Estimates, from a fitted model

# ML-estimated bandgap [eV]; ML-estimated formation enthalpy [eV/atom]
RbPbBr$_{0.3}$Cl$_{2.7}$ 3.09, -1.61
InAs$_{3}$N$_{3}$Cl$_{9}$ 3.33, -0.49
Sn$_{0.89}$Co$_{0.11}$O$_{2}$ 3.46, -1.89
CuGaS$_{0.27}$Se$_{1.73}$ (I-42d, tetragonal) 1.75, -0.60
Nb$_{2}$S$_{7}$Sn$_{2}$ 1.02, -0.84
PbAl1.9In0.1S4 2.65, -1.08
Na$_{2}$O$_{6}$Si$_{2}$Sr (P2$_{1}$, monoclinic) 6.18, -2.99
Tl$_{3}$Sb$_{2}$AsSe$_{7}$ 1.06, -0.28
Cs0.04K0.96PrTe2 2.19, -1.61
RbI$_{0.97}$F$_{0.03}$ 5.90, -1.73
LiW$_{3}$(BiO$_{3}$)$_{4}$ 2.81, -1.75
CuS$_{0.99}$I$_{0.02}$C$_{0.99}$N$_{0.98}$ 3.84, 0.16
Dy$_{3}$InS$_{6}$ 2.07, -1.93
HfMgFeO$_{4}$ 2.69, -2.95
EuHfO$_{3}$ 2.25, -3.71
FeBr$_{1.96}$Cl$_{0.04}$ 3.98, -0.85
Cs$_{5}$Na$_{2}$MnBi$_{2}$Cl$_{15}$ 2.95, -1.81
H$_{15}$Sb$_{4}$Cl$_{5}$O$_{23}$ 4.79, -0.86
Rb$_{2}$Zn(SnTe$_{3}$)$_{2}$ 1.04, -0.60
Cs$_{8.85}$Rb$_{0.15}$Bi$_{13}$Se$_{24}$ 0.83, -0.70
RbLa$_{2}$CuSe$_{4}$ 1.80, -1.78
Li2CdSi2S6 (Cc) 3.74, -1.05
BaLi2Ta2O7 3.82, -3.03
Ba$_{1.4}$Pb$_{0.6}$Ce$_{4}$O$_{9}$F$_{2}$ 3.03, -3.56